ML estimates for known or invented materials (not simulated directly).

When PdBi (P63/mmc) is calculated with ML-r2SCAN, the shear modulus is 26.0 GPa.
When SrCaAg₂ (Pmma) is calculated with ML-r2SCAN, the shear modulus is 14.5 GPa.
When Sc3PdO (I4/mcm) is calculated with ML-r2SCAN, the shear modulus is 44.3 GPa.
When Au₃O₂S (Immm) is calculated with ML-r2SCAN+rVV10, the shear modulus is 14.1 GPa.
We ran ML-r2SCAN on Tm₂Al₂GeTe₇ (Cc) and found that its shear modulus is 16.1 GPa.
We ran ML-r2SCAN+U on CaTiFeSiO₆ (Pmm2) and found that its shear modulus is 58 GPa.
We ran ML-r2SCAN on Y5Sn4PdAu (Pm-3m) and found that its shear modulus is 30.6 GPa.
When Tl2PbBiIn3S8 (C2/m) is calculated with ML-r2SCAN, the shear modulus is 24.3 GPa.